Estimates, from a fitted model

BiAs is characterized by a room-temperature ML-estimated elastic stiffness constant C12 of 29.3 GPa. Answer: the room-temperature ML-estimated elastic constant C12 of MnGaCu$_2$ is 107 gigapascals.